Neural-network predictions (not first-principles results)

1. Ti2Sn5 in P4/mbm: ML-r2SCAN total DOS at the Fermi energy 0.497 per eV per atom
2. Zr2Ti in I4/mcm: ML-r2SCAN zero-point energy correction 27.4 meV per atom
3. Cl11RbZn5 in C2/m: ML-r2SCAN+rVV10 and r2SCAN total integrated IR intensity 2041 km/mol
4. GeMo2O6 in P4_2/mnm: ML-r2SCAN saturation magnetization 0.001 T
5. Ca3Ga2Se6 in C2/c: ML-r2SCAN+rVV10 shifted to the HSE06 gap predicted onset–gap separation (E_onset − E_gap) 0.289 eV
6. CdInAlSe4 in I-4: ML-r2SCAN+rVV10 effective mass of holes in the a–b plane 1.00 m_e
7. Br6Ca3Cl9Cs5Cu4 in P1: ML-r2SCAN+rVV10 gap to the next-higher conduction band 0.71 eV
8. Sr3WO6 in Cccm: ML-r2SCAN conduction-band polaron binding energy 214 meV